Approximate values: calculated results with some random noise added.

In the approximate r2SCAN+rVV10 description of W(110) on Ti-ended Ti2AlC(0001) (211 MAX structure), the work of separation W_sep is 5.75 J/m².
According to approximate r2SCAN+rVV10, the work of separation W_sep for hexagonal BN (0001) deposited on CaSb₂O₆ (112̄0) equals about 0.39 J/m².
We consider CaCrO₄ (101) deposited on PtAs₂ (110), for which the approximate r2SCAN+rVV10 work of separation W_sep is 0.6 J/m².
System: CoSi (110) deposited on CaAg (111); functional: approximate r2SCAN+rVV10; work of separation W_sep: about 2.4 J/m².
With approximate r2SCAN+rVV10, the work of separation W_sep for Al (111)/LiAlO₂ (100) (remark: this method failed a lab check: a work of adhesion's change between two substrates) is 0.90 J/m².
Within the approximate r2SCAN+rVV10 approximation, the work of separation W_sep for CdCN₂ (011̄2) deposited on SrS (100) takes the value about 0.6 J/m².
Q: What is the approximate r2SCAN+rVV10 work of separation W_sep for MgO (100) deposited on Bi₂O₂Te (103)? A: 0.8 J/m².
Note on Hf (101̄1) deposited on AlInP₂ (100) [zincblende (110)] (remark: this method failed a lab check: work of separation): work of separation W_sep with approximate r2SCAN+rVV10 is about 2.0 J/m².
Entry for NaF (100) deposited on Cu₂CdGeS₄ (110): approximate r2SCAN+rVV10 work of separation W_sep = about 0.74 J/m².
Evaluating the work of separation W_sep for Os (0001) deposited on rhombohedral Al₂O₃ (0001) (remark: this method failed a lab check: work of separation) with approximate r2SCAN+rVV10 gives about 1.66 J/m².
Based on approximate r2SCAN+rVV10, the work of separation W_sep for TiAl₃ (112) deposited on BaSnF₆ (101̄0) (remark: this method failed a lab check: work of separation) is estimated at 1.99 J/m².
Here the work of separation W_sep for LaMg₃ (100) deposited on Bi₂Te₂S (0001) (remark: this method failed a lab check: work of separation) is given by approximate r2SCAN+rVV10 as about 1.7 J/m².
With approximate r2SCAN+rVV10, the work of separation W_sep for PrMg (100) deposited on Ca₂SiO₄ (100) (remark: this method failed a lab check: work of separation) is 1.06 J/m².
For TiN (001)/Ta₂O₅ (110) (remark: this method failed a lab check: a work of adhesion's change between two substrates), the work of separation W_sep at the approximate r2SCAN+rVV10 level of theory is about 1.2 J/m².
The approximate r2SCAN+rVV10 prediction for the work of separation W_sep of TiH₂ (101) deposited on BaO (100) (remark: this method failed a lab check: work of separation) is about 0.21 J/m².
With approximate r2SCAN+rVV10, the work of separation W_sep for F-43m GaSb(110) on Pnma SrGd2O4(001) is about 0.86 J/m².
Applied to RuAl(110) on MgF2(100) (rutile structure) (remark: this method failed a lab check: a work of adhesion's change between two substrates), approximate r2SCAN+rVV10 gives the work of separation W_sep as 0.6 J/m².
For Pbcn FeAl3Si2(001) on Pbam PbZrO3(001) (remark: this method failed a lab check: work of separation), we find the approximate r2SCAN+rVV10 work of separation W_sep to be about 2.42 J/m².
